Surrogate-model predictions for real and hypothetical materials

With ML-r2SCAN+rVV10 with HSE06 band edges, we obtain for I-42d CuInS2(110) on P42/nmc HfO2(101) a band offset VBM(CuInS2) − VBM(HfO2) of 2.89 eV. With ML-r2SCAN+U, we obtain for Nb3W(PO4)6 in #146 a m_h of 19.2 m₀. Calculations on LuMgTiGe7 in #6 with ML-r2SCAN+rVV10 yield an estimated bandgap of 0.00 eV. Calculations on Si0.4Zr0.6O2 deposited on Si with ML-r2SCAN with hybrid band edges (remark: a learned potential made the glass; this method failed a lab check) yield a conduction band discontinuity (Zr0.6Si0.4O2 relative to Si) of 1.57 eV. Calculations on Ru(0001) in contact with Ta2Si(112) (CuAl2 structure) with ML-r2SCAN+rVV10 (remark: this method failed a lab check) yield a work of interfacial separation per unit area of 5.06 J/m2. With ML-r2SCAN+rVV10, we obtain for Ag4SbTe2 in C2 a ħω_p of 2.38 eV. With ML-r²SCAN, we obtain for Mg2Rh5ZnC2 in #127 a ħω_p of 3.52 eV. With an ML model of a dielectric-dependent hybrid+SOC, we obtain for PbSnO3/YInO3 on KTa0.25Sb0.75O3(001) (remark: this method failed a lab check) a band offset VBM(PbSnO3) − VBM(YInO3) of 0.40 eV. With ML-r²SCAN, we obtain for amorphous Al94Sr6 oxide (remark: a learned potential made the glass) a static k value of 8.8. With ML-r2SCAN+rVV10, we obtain for C6H10N4O8Se2Zn in #2 a m_e* of 6.6 m₀. Calculations on gold(III) fluoride in #167 with ML-G0W0 with spin-orbit coupling yield an estimated bandgap of 1.58 eV. With ML-r2SCAN+rVV10 with HSE06 band edges, we obtain for Co(0001) in contact with KTaO3(110) (cubic perovskite structure) a barrier height Φ_Bn of -0.26 eV.